C12I14CdCl2N2 (P21/c, no. 14) by ML-r²SCAN+rVV10 shifted to the HSE06 gap -> Δn(589 nm) 0.3
Nb3LiBr8 (P212121, no. 19) by ML-r²SCAN shifted to the HSE06 gap -> Δn(589 nm) 0.23